Estimated by a model fitted to DFT

According to estimated hybrid DFT (HSE06), Cu on La's site next to In on La's site in hexagonal La2O3 (P-3m1) (remark: shallow levels aren't counted) has a transition level ε(2-/4-) measured from the VBM of 4.82 eV.